A fitted model's guesses for possibly hypothetical materials (not simulated directly)

ML-DFT-HSE06 run on monoclinic CuSrO3H3Br(001) slab (P21/m, monoclinic), from the bulk band edges finished: ionization potential = 6.58 eV